At the ML-r2SCAN meta-GGA level, triclinic CsHf₂(PO₄)₃ in P1̄, no. 2 shows a static ε_r of 9.

According to ML-r2SCAN meta-GGA, trigonal Sr₃MgRu₂O₉ (strontium magnesium ruthenium oxide) in P3̄m1, no. 164 has a static ε_r of 28.

According to ML-r2SCAN+U and HSE06, tetragonal Ba₃PbCl₄F₄ in P4mm, no. 99 has a static ε_r of 14.

According to ML-r2SCANh, AgScS2 in Pnma has a static ε_r of 18.

At the ML-r2SCAN meta-GGA level, monoclinic C₂H₄N₆O₂ in C2/c, no. 15 shows a static ε_r of 4.6.

According to ML-r2SCAN meta-GGA, trigonal Na₄Tl₂RuF₁₂ (sodium thallium ruthenium fluoride) in P312, no. 149 has a static ε_r of 9.

At the ML-r2SCAN and r2SCAN+rVV10 level, cubic Mg₂SnSe₄ (magnesium tin selenide) in Fd3̄m, no. 227 shows a static ε_r of 12.

At the ML-r2SCAN+rVV10 level, RbReO2N5 in Cc shows a static ε_r of 6.2.

At the ML-r2SCAN meta-GGA level, CsMg2P3O10 in Pbcn shows a static ε_r of 5.7.

At the ML-r2SCAN meta-GGA level, tetragonal tristrontium silicate in P4/nmm, no. 129 shows a static ε_r of 16.

According to ML-r2SCAN+U, with HSE06's ε∞, monoclinic SrGdTiVCrO₈ in C2/m, no. 12 has a static ε_r of 43.

At the ML-r2SCAN+rVV10 level, NiTiN2 in Pnnm shows a static ε_r of 84.

According to ML-r2SCAN meta-GGA, K2AcF5 in Cmcm has a static ε_r of 7.

According to ML-r2SCAN meta-GGA, rhombohedral CsZnP₃O₉ in R3, no. 146 has a static ε_r of 5.9.

According to ML-r2SCAN meta-GGA, hexagonal cadmium telluride in P6₄22, no. 181 has a static ε_r of 19.

At the ML-r2SCAN meta-GGA level, monoclinic MgAl₂Ta₂O₉ (magnesium aluminum tantalum oxide) in Cc, no. 9 shows a static ε_r of 22.

At the ML-r2SCAN+rVV10 level, SiSeO in P21/c shows a static ε_r of 5.4.

According to ML-r2SCAN meta-GGA, orthorhombic Y₂SeTe₂ in Immm, no. 71 has a static ε_r of 16.

According to ML-PBE0, orthorhombic CaLa₂O₄ (calcium lanthanum oxide) in Cmcm, no. 63 has a static ε_r of 31.

At the ML-r2SCAN+U and HSE06 level, monoclinic MgThV₂O₈ (magnesium thorium vanadium oxide) in P2₁, no. 4 shows a static ε_r of 13.

At the ML-r2SCAN meta-GGA level, orthorhombic ordered BaSi₀.₇₅Ge₀.₂₅N₂ in Pmmm, no. 47 shows a static ε_r of 18.

At the ML-r2SCAN+U, with HSE06's ε∞ level, monoclinic lithium cobalt phosphate in Cc, no. 9 shows a static ε_r of 5.7.

At the ML-r2SCAN meta-GGA level, tetragonal NaGaAl₂As₂Se₂ in P4̄m2, no. 115 shows a static ε_r of 10.

At the ML-r2SCAN meta-GGA level, Ca2Sb2O7 in R-3m shows a static ε_r of 13.